Estimates for ideal, clean interfaces

Formula & Theory & Remark & Work of separation [J/m²] \\
\hline
P-62m Pt2Ge(10-11) on Fm-3m AgBr(110) & surrogate r2SCAN+rVV10 & this method failed a lab check: work of separation & 1.17 \\